# Learned estimates of DFT results for known or invented materials

Formula	Theory	Remark	Ideal work of separation [J m⁻²]
AlB2-type yttrium disilicide (11-20) deposited on hexagonal zinc sulfide (0001)A [4H polytype]	ML-r2SCAN+rVV10	this method failed a lab check	1.04
tetragonal RbAgO(110) deposited on tetragonal molybdenum dioxide (101)	ML-r2SCAN+rVV10	this method failed a lab check	1.27